The (012) surface of VMn2Ni3C3 [Pmma] was studied in ML-r2SCAN, where its surface energy equals 1.94 J/m2.
The (111) surface of YRh3C [Pm-3m] was studied in ML-r2SCAN+rVV10, where its surface energy equals 2.16 J/m2.